the F-43m AlP (111)A/Pnma TcP3 (100) heterojunction was studied in ML-r2SCAN+rVV10 with HSE06 band edges, where its valence offset (film less substrate) equals -0.78 eV.
Within ML-r2SCAN+rVV10, SrAl2Ag2Se3S4 (P-1, #2) is found to have an electron effective mass of 0.51 electron masses.
Within ML-r2SCAN+rVV10 with HSE06 band edges, Pc Ag2ZnSiO4 (010) contacted by Pnma PdSi (111) (remark: this method failed a lab check) is found to have an electron barrier of 0.34 eV.
the Co (0001)–C40-type VSi2 (0001) interface was studied in ML-r2SCAN+rVV10 (remark: this method failed a lab check), where its work of separation equals 4.33 J/m².
the InGaAs (In fraction 0.8125)/AlAs heterojunction (substrate: InP(001)) was studied in ML-HSE06 with spin–orbit coupling (remark: this method failed a lab check), where its electron barrier from the first layer into the second equals 0.75 eV.
Pr on Cd's site in CdS (F-43m) (in the growth that favours it most) was studied in ML-r2SCAN with HSE06 band edges (remark: further charges may be stable), where its formation energy with Fermi level in mid gap equals 0.49 eV.
Within ML-r2SCAN with HSE06 band edges, Cl(Te) in Pb2NbTe2(SeTe3)2Cl (P2_1, #4) (in the growth that favours it most) (remark: further charges may be stable) is found to have a formation energy with Fermi level in mid gap of 0.67 eV.
SrZr0.25Hf0.75O3/SrSnO3 on SrTiO3(001) was studied in an ML model of a dielectric-dependent hybrid with spin–orbit coupling (remark: this method failed a lab check), where its hole barrier from the first layer into the second equals 0.32 eV.
Within ML-r2SCAN+rVV10, Na3Ba2PaSe6 (C2/m, #12) is found to have an electron effective mass of 24.7 electron masses.
KHoBeF6 (P2_1/m, #11) was studied in ML-r²SCAN, where its formation energy equals -3.87 eV per atom.
Within ML-HSEsol, Ba7PdGa16Te16Se16 (C2, #5) is found to have a predicted band gap of 1.43 eV.
BaCaLa2Te2P2 (R3m, #160) was studied in ML-r2SCAN+rVV10, where its electron effective mass equals 0.41 electron masses.
Pm-3m ScAl3(111) on F-43m AlAs(110) was studied in ML-r2SCAN+rVV10 with HSE06 band edges (remark: this method failed a lab check), where its electron barrier equals 0.71 eV.
Within ML-r²SCAN, LaSiF7 (P2_1, #4) is found to have a predicted band gap of 6.98 eV.
Cu2ZrAl (Fm-3m, #225) was studied in ML-r²SCAN (remark: without LO-TO splitting), where its highest zone-center phonon equals 268 cm⁻¹.
Within ML-r²SCAN, La2Y2Lu6Te15 (C2/m) is found to have a shear modulus of 17.9 GPa.
V on Ca's site in Ca6SnO8 (Fm-3m) was studied in ML-HSE (remark: further charges may be stable), where its transition level above valence band (+1/0) equals 3.56 eV.
the Cu2LiTe2 (001) surface (P2_1/m, #11) was studied in ML-RPBE, where its adsorption energy of H by RPBE equals 0.49 eV.
Nb(Hf) in HfNI (P4/nmm, #129) was studied in ML-DD-RSH-CAM (remark: further charges may be stable), where its transition level above valence band (0/-1) equals 2.44 eV.
Hf2Al2Co3Pd (P31m, #157) was studied in ML-r2SCAN+rVV10, where its formation energy equals -0.52 eV per atom.
Within ML-r²SCAN, InSb(As2O7)2 (Pna2_1, #33) is found to have an electron effective mass of 0.45 electron masses.
the β-AlIn0.25Ga0.75O3/β-Al1.5In0.25Ga0.25O3 heterojunction (substrate: β-AlGaO3(001)) was studied in an ML model of a dielectric-dependent hybrid with spin–orbit coupling (remark: this method failed a lab check), where its electron barrier from the first layer into the second equals 0.36 eV.
The (130) surface of Ba2CdP2 (Cmc21) was studied in an ML model of the study of adsorption in HSE06+D4 (starting from r2SCAN's structures), where its adsorption energy of S by HSE06+D4 equals -1.33 eV.
Within ML-r2SCAN+rVV10, non-crystalline Sr22.7La21.8O55.5 (remark: a learned potential made the glass) is found to have a formation energy of -3.27 eV/atom.
ZrV2 (Fd-3m, #227) was studied in ML-r²SCAN, where its plasma frequency equals 2.98 eV.
Within ML-r²SCAN, GaF3 (P4/mbm, #127) (remark: without LO-TO splitting) is found to have a highest zone-center phonon of 679 cm⁻¹.
A dilute Sr solute in W (Im-3m) was studied in ML-r²SCAN, where its heat of solution from its element equals 6.27 eV.
Within ML-DD-RSH-CAM, V(F) in CaGeF4 (P4/nmm, #129) (remark: further charges may be stable) is found to have a transition level above valence band (+1/0) of 5.13 eV.
Within ML-r2SCAN with HSE06 band edges, the Ni2Si–GaN (10-10) interface (remark: this method failed a lab check) is found to have an electron barrier of 0.95 eV.
Within ML-r²SCAN, Mg2ZrSnO6 (R3, #146) is found to have an electronic permittivity by r2SCAN of 3.83.
the In0.625Al0.375As0.9375Sb0.0625/In0.3125Al0.4375Ga0.25Sb heterojunction (substrate: InAs0.625Sb0.375(001)) was studied in ML-HSE06 with spin–orbit coupling (remark: this method failed a lab check), where its hole barrier from the first layer into the second equals -0.29 eV.
the Na6Zr4Ti2Ni3N9 (10-14) surface (P-3m1, #164) was studied in ML-r²SCAN, where its work function equals 2.80 eV.